Values estimated by a neural network for materials that may not exist

* junction between Al$_{0.125}$Ga$_{0.875}$As$_{0.375}$Sb$_{0.625}$ and AlAs$_{0.5625}$Sb$_{0.4375}$, (001) orientation, at the in-plane lattice constant of Si$_{0.03125}$Ge$_{0.96875}$: ML-HSE06 + spin-orbit coupling (remark: this method failed a lab check) conduction band offset (AlAs$_{0.5625}$Sb$_{0.4375}$ relative to Al$_{0.125}$Ga$_{0.875}$As$_{0.375}$Sb$_{0.625}$) -0.2 eV
* Zr–W glass (56 at.% Zr and 44 at.% W, ρ = 2.633 g/cm³): ML-r²SCAN+rVV10 (remark: a learned potential made the glass) formation energy relative to the pure elements 0.4 eV/atom
* tetragonal FGd$_4$Na$_5$O$_{16}$Si$_4$ (space group I$\bar{4}$), vacant fluorine site: ML-r²SCAN with HSE06 band edges (remark: further charges may be stable) E(+/0) - E$_{VBM}$ 5.0 eV
* triclinic AsBaN$_2$O$_4$SbSr (space group P1), vacant nitrogen site: ML-HSE06 hybrid DFT (remark: further charges may be stable) E(0/-) - E$_{VBM}$ 2.6 eV
* amorphous Nb5Te3S92: ML-r²SCAN+rVV10 (remark: a learned potential made the glass) dens. 2.3 g/cm^3
* trigonal Be$_9$P$_8$Zn$_3$ (space group P$\bar{3}$m1): ML-HSEsol electronic dielectric constant 10
* Bi(0001)/In$_2$O$_3$(11$\bar{2}$0) (corundum structure) interface: ML-r²SCAN+rVV10 with HSE06 band edges Φ$_{Bn}$ -0.4 eV
* C2/c SnNb2O6(100) on Cmc21 BaMgF4(010): ML-r²SCAN+rVV10 with HSE06 band edges valence band offset (SnNb$_2$O$_6$ relative to BaMgF$_4$) 4.6 eV
* SiAlON glass (21.4 at.% Si, 19 at.% Al, 36.4 at.% O and 23.3 at.% N): an ML model of a learned potential dens. 2.8 g/cm^3
* TiSi$_2$(111) [Fddd] grown on Cu(100) [Fm$\bar{3}$m], coincidence cell 3: ML-r²SCAN+rVV10 (remark: this method failed a lab check) work of interfacial separation 2.8 J/m^2
* monoclinic Ag$_3$Mn$_2$PuSe$_6$ (space group C2/m): ML-r2SCAN meta-GGA estimated electronic band gap 0.0 eV
* Cu$_2$ZnSnS$_4$(100) [I$\bar{4}$] with a NiSi$_2$(110) [Fm$\bar{3}$m] overlayer: ML-r²SCAN+rVV10 with HSE06 band edges (remark: this method failed a lab check) Φ$_{Bn}$ 0.5 eV
* Tm3Co2Si3 (space group Cmcm), Tm migration by the interstitial mechanism, path: the easiest: ML-r²SCAN on a learned potential's paths E$_m$ 0.8 eV
* KSr2IO6 (space group Cmm2): ML-r2SCAN meta-GGA mean linear CTE at room temperature 13 ×10⁻⁶ K⁻¹
* triclinic BaFPS$_2$ (space group P$\bar{1}$): ML-r²SCAN+rVV10 ΔE$_f$ -2.0 eV/atom
* tetragonal BaGe$_2$NiRu (space group I$\bar{4}$m2): ML-r2SCAN meta-GGA ΔE$_f$ -0.5 eV/atom
* rhombohedral ordered Rb$_{0.5}$Na$_{0.5}$MoO$_2$ (space group R$\bar{3}$m): ML-r²SCAN+U conduction-band effective mass 1.7 m_e
* RuAl$_2$(111) [Fddd] with a TiN(100) [Fm$\bar{3}$m] overlayer: ML-r²SCAN+rVV10 with HSE06 band edges (remark: this method failed a lab check) Φ$_{Bn}$ 0.9 eV
* SeReO4 (space group C2/m): ML-r2SCAN meta-GGA G-modulus 38 GPa
* CdSnAs$_2$(101) [I$\bar{4}$2d] on top of Cu$_2$ZnGeSe$_4$(101) [I$\bar{4}$2m]: ML-r²SCAN+rVV10 with HSE06 band edges valence band offset (CdSnAs$_2$ relative to Cu$_2$ZnGeSe$_4$) 0.3 eV
* tetragonal B$_2$Os$_5$ScY$_2$ (space group P4/mbm): ML-r2SCAN meta-GGA estimated electronic band gap 0.0 eV
* rhombohedral C$_{10}$Hf$_3$Sc$_3$Ti$_6$ (space group R$\bar{3}$m): ML-revTPSS ΔE$_f$ -0.8 eV/atom
* monoclinic Au$_3$Ga$_4$IrLa$_2$ (space group C2/m): ML-r2SCAN meta-GGA estimated electronic band gap 0.0 eV
* orthorhombic Sb$_4$Sr$_5$ (space group Cmce), indium dopant on an antimony site: ML-r²SCAN+rVV10 with HSE06 band edges (remark: further charges may be stable) E(0/-) - E$_{VBM}$ 0.2 eV